Estimates, from a fitted model

For each compound: ML-estimated Hill shear modulus [gigapascals]; ML-estimated formation enthalpy [eV atom⁻¹]; ML-estimated highest phonon frequency [cm⁻¹]
Cs₀.₄Rb₀.₆CaF₃ 27.2 -3.74 400
BiP (bismuth phosphide) 22.7 -0.02 280
Mg₀.₂₉₂₅Fe₂.₆₃₂₅Ca₀.₀₈₁Mn₀.₀₆₉Al₁.₉Si₃O₁₂ 95 -2.80 1000
Al2CaDy2O13W2 78 -3.13 910
Ta0.97Cr0.03C0.98 216 -0.72 620
Re2Te7 19.4 -0.07 210
Ba0.42Sn1.4Sb10.6Ni4 43.2 -0.24 220
MnPdPt₂O₆ 63 -0.96 660
Lu₀.₈₅Sm₀.₁₅ 26.2 -0.08 130
Al(CB)₂ 131 -0.21 1300
Hf3Pb13Ir4 27.9 -0.21 160
Mg₂Si₀.₄₉Sn₀.₁Ge₀.₄Bi₀.₀₁ 44.5 -0.29 290
CeCrCS₄ 26.8 -1.10 850
Li₄Mg₃HC₃N₇ 22.7 -0.76 2500
SrAl2Ga2O7 42.4 -2.97 900
ScWCo 52 -0.20 320
Fe₁.₉Co₂.₁ 87 -0.13 280
BiBRh 50 -0.01 670
Ba₂TiSiO₆ 62 -3.37 930
CePr 15.0 -0.07 140
Zn₂Si₀.₉₉Ge₀.₀₁H₂O₅ 26.5 -2.01 2400
Ba3Eu4MgSb2O15 62 -3.01 700
Al₀.₉₅Au₀.₀₅ 37.1 -0.08 330
MnTlInCl₆ 9.5 -1.35 310
Tm₃P 37.2 -0.89 260
Mg₂Ce 19.3 -0.12 240
BFeMnN 117 -0.47 930
K₃FeF₆ 17.3 -2.91 520
Ba₂CsMnBr₇ 8.6 -2.13 190
GaBiF₆ 24.0 -2.64 590
Te4SnSi3 15.5 -0.19 360
SrAl₂Dy₂Te₇ 18.2 -1.24 300